Estimates for ideal, clean interfaces

Within ML-predicted r²SCAN+rVV10, I-4 ZnIn2Se4(100) on P4/nmm BaHfN2(001) is found to have an ideal work of separation of 0.51 J/m².
Pd (001) on top of WSi2 (101) (molybdenum disilicide type) was studied in ML-predicted r²SCAN+rVV10 (remark: this method has passed no lab check, and failed one on pairs that react), where its ideal work of separation equals 4.3 J/m².
Within ML-predicted r²SCAN+rVV10, hexagonal NbB2 (0001) deposited on fluorite-type PtIn2 (111) is found to have an ideal work of separation of 2.97 J/m².
WC-type MoP (0001) deposited on monoclinic BiO2 (100) was studied in ML-predicted r²SCAN+rVV10 (remark: this method failed a lab check: work of separation), where its ideal work of separation equals 3.73 J/m².
Within ML-predicted r²SCAN+rVV10, hexagonal LaGa2 (10-12) deposited on cubic TiW (110) [bcc (110)] is found to have an ideal work of separation of 2.79 J/m².
Ima2 Ca2Ga2O5(010) on Cmcm Ta3N5(001) was studied in ML-predicted r²SCAN+rVV10, where its ideal work of separation equals 2.1 J/m².
hcp Os (0001) deposited on η′-Cu6Sn5 (100) was studied in ML-predicted r²SCAN+rVV10, where its ideal work of separation equals 3.38 J/m².
Pm-3m MgPd(110) on P21/c MoO2(100) was studied in ML-predicted r²SCAN+rVV10, where its ideal work of separation equals 1.5 J/m².
antiperovskite K3OI (100) deposited on tetragonal Ba3SiO5 (001) was studied in ML-predicted r²SCAN+rVV10, where its ideal work of separation equals 1.01 J/m².
cubic ZrMo2 (111) deposited on trigonal SnS2 (0001) was studied in ML-predicted r²SCAN+rVV10 (remark: this method failed a lab check: work of separation), where its ideal work of separation equals 3.64 J/m².
cubic Co2MnSi (110) deposited on orthorhombic Ir2Si (100) was studied in ML-predicted r²SCAN+rVV10, where its ideal work of separation equals 4.06 J/m².
Within ML-predicted r²SCAN+rVV10, cubic YB12 (110) deposited on cubic RuAl (110) is found to have an ideal work of separation of 4.65 J/m².
L10 NbIr (100) deposited on monoclinic Nb2Se (001) was studied in ML-predicted r²SCAN+rVV10, where its ideal work of separation equals 2.57 J/m².
hexagonal Ru (0001) deposited on hexagonal MgB2 (10-10) was studied in ML-predicted r²SCAN+rVV10, where its ideal work of separation equals 4.87 J/m².
Within ML-predicted r²SCAN+rVV10, tetragonal ThOTe (001) deposited on tetragonal RbAgO (110) is found to have an ideal work of separation of 0.31 J/m².
Within ML-predicted r²SCAN+rVV10, L12 ThRh3 (110) deposited on ferroelectric orthorhombic ZrO2 (110) (remark: this method failed a lab check: work of separation) is found to have an ideal work of separation of 1.97 J/m².